{"formula": "Y8Sc7SbTe24", "sg": "P-1, No. 2", "case": "(0 0 1) surface plane", "xc": "ML-r²SCAN", "surface energy [J/m^2]": 0.26}
{"formula": "amorphous Sn–Ge–Sb–Te (8 at.% Sn, 14 at.% Ge, 42 at.% Sb and 36 at.% Te)", "xc": "ML-r2SCAN+rVV10", "remark": "a learned potential made the glass", "E [GPa]": 28.3}